Machine-learning estimates, not calculations

With ML-estimated r2SCAN+rVV10, we obtain for orthorhombic Ru5Si3(100)/face-centered cubic Au(110) an interfacial work of separation of 2.97 J m⁻².
With ML-estimated r2SCAN+rVV10, we obtain for I4/mmm Sr2TiO4(001) on I-42m Cu2CdSnS4(001) an interfacial work of separation of 0.81 J m⁻².
Calculations on cubic YP(100)/fcc Cu(100) with ML-estimated r2SCAN+rVV10 yield an interfacial work of separation of 1.92 J m⁻².
With ML-estimated r2SCAN+rVV10, we obtain for rhombohedral SrCN2(01-12)/monoclinic YTaO4(001) an interfacial work of separation of 1.09 J m⁻².
With ML-estimated r2SCAN+rVV10, we obtain for trigonal IrGe4(10-10)/CsCl-type TiRe(100) an interfacial work of separation of 4.16 J m⁻².
With ML-estimated r2SCAN+rVV10, we obtain for P42/mnm IrO2(100) on P63/mmc Nb2GaC(0001) an interfacial work of separation of 5.48 J m⁻².
With ML-estimated r2SCAN+rVV10, we obtain for W5Si3-type V5Si3(110)/rhombohedral AlF3(10-14) (remark: this method failed a lab check: work of separation) an interfacial work of separation of 1.25 J m⁻².
With ML-estimated r2SCAN+rVV10, we obtain for cubic Co2MnSi(111)/rhombohedral NaHF2(01-12) (remark: this method failed a lab check: work of separation) an interfacial work of separation of 0.72 J m⁻².